Rough figures, taken from calculations and perturbed at random

approximate HSE06 gives one Ti atom in place of a host Hf atom with Mg at a site normally held by Hf as its nearest neighbour in baddeleyite-type HfO2 (remark: Mg_Hf–Ti_Hf(-4) may not be converged) a ε(-3/-4) − E_V of 6.31 eV.